Approximate values from a learned model for real and hypothetical materials:

Q: What does ML-r²SCAN give for trigonal Hf4AlPbN7 [P3m1, #156] (calculated at 300 K)?
A: The lattice thermal diffusivity is 2.1 mm²/s.

Task: estimate the ML-r²SCAN result for orthorhombic MgZn2S3 [Cmc21, #36] (calculated at 300 K).
Answer: lattice thermal diffusivity 9 mm²/s

Q: What does ML-r²SCAN give for rhombohedral CaAl4Ni5S7O6 [R3m, #160] (calculated at 300 K)?
A: The lattice thermal diffusivity is 2.4 mm²/s.

Q: What does ML-r²SCAN give for PbMg39O40 [Fmmm] (at 300 K)?
A: The lattice thermal diffusivity is 3.4 mm²/s.

Task: estimate the ML-r²SCAN result for monoclinic YbAuO2 [C2/m, #12] (calculated at 300 K).
Answer: lattice thermal diffusivity 5 mm²/s

Q: What does ML-r²SCAN give for orthorhombic BaSrAs2F14 [P21212, #18] (calculated at 300 K)?
A: The lattice thermal diffusivity is 0.28 mm²/s.

Q: What does ML-r²SCAN give for monoclinic MgAl3GeN5 [C2/m, #12] (calculated at 300 K)?
A: The lattice thermal diffusivity is 21 mm²/s.

Q: What does ML-r²SCAN+rVV10 give for monoclinic Ba2ZnSbN [P21/m, #11] (calculated at 300 K)?
A: The lattice thermal diffusivity is 1.7 mm²/s.

Task: estimate the ML-r²SCAN result for orthorhombic LaCd3P3O12 [P222, #16] (calculated at 300 K).
Answer: lattice thermal diffusivity 0.6 mm²/s

Task: estimate the ML-r²SCAN+rVV10 result for orthorhombic TlLuSe2 [Pnna, #52] (calculated at 300 K).
Answer: lattice thermal diffusivity 0.7 mm²/s

Q: What does ML-r²SCAN+rVV10 give for PaSbS2O4 [Cm] (at 300 K)?
A: The lattice thermal diffusivity is 1.1 mm²/s.

Task: estimate the ML-r²SCAN result for CdBe2Se3 [Cc] (at 300 K).
Answer: lattice thermal diffusivity 5 mm²/s

Task: estimate the ML-r²SCAN result for tetragonal NiSe [P42/mmc, #131] (calculated at 300 K).
Answer: lattice thermal diffusivity 7 mm²/s

Q: What does ML-r²SCAN+rVV10 give for Cu3GeMo3O7 [P21] (at 300 K)?
A: The lattice thermal diffusivity is 1.8 mm²/s.

Q: What does ML-r²SCAN+rVV10 give for orthorhombic Ba5TeSe4 [Immm, #71] (calculated at 300 K)?
A: The lattice thermal diffusivity is 4 mm²/s.

Q: What does ML-r²SCAN give for monoclinic Zn2V2O7 [P21/c, #14] (calculated at 300 K)?
A: The lattice thermal diffusivity is 1.0 mm²/s.

Task: estimate the ML-r²SCAN result for NZP-type RbTi2(PO4)3 (calculated at 300 K).
Answer: lattice thermal diffusivity 1.1 mm²/s

Q: What does ML-r²SCAN+U give for MgMnGeO4 [Pnma] (at 300 K)?
A: The lattice thermal diffusivity is 2.2 mm²/s.

Task: estimate the ML-r²SCAN result for monoclinic HgV2O6 [C2/m, #12] (calculated at 300 K).
Answer: lattice thermal diffusivity 1.3 mm²/s

Task: estimate the ML-r²SCAN result for Sr2ZnGe3As6 [I-4] (at 300 K).
Answer: lattice thermal diffusivity 0.5 mm²/s

Task: estimate the ML-r²SCAN result for trigonal SrMgBe4Ge2As6 [P-3m1, #164] (calculated at 300 K).
Answer: lattice thermal diffusivity 5 mm²/s

Task: estimate the ML-r²SCAN result for triclinic NaLi3In2Se3S2 [P-1, #2] (calculated at 300 K).
Answer: lattice thermal diffusivity 1.0 mm²/s

Q: What does ML-r²SCAN give for orthorhombic SbOCl [Pnma, #62] (calculated at 300 K)?
A: The lattice thermal diffusivity is 1.3 mm²/s.

Q: What does ML-r²SCAN give for orthorhombic CsIn(SeO3)2 [Pnma, #62] (calculated at 300 K)?
A: The lattice thermal diffusivity is 0.6 mm²/s.